{"formula": "HfC (100) (Fm-3m) grown on NbAs (101) (I41md), lattice match 3", "xc": "ML-r2SCAN+rVV10", "remark": "this method failed a lab check", "ideal work of separation (W_sep) [J m-2]": 2.1}